Formula; Symmetry; Method; Result
CoPtZn5; P4/mmm; ML-r2SCAN; resistivity times mean free path 14.2 ×10⁻¹⁶ Ω m²
monoclinic Ca2Fe2B2As; C2/m, #12; ML-r2SCAN; reflectance (450 nm) 39.6 %